Zn4VY in Imm2 was studied in ML-r²SCAN, where its ε_2^inter(1 eV) equals 34.9. Ho7Si3C2 in Cmmm was studied in ML-r²SCAN, where its ε_2^inter(1 eV) equals 14.5.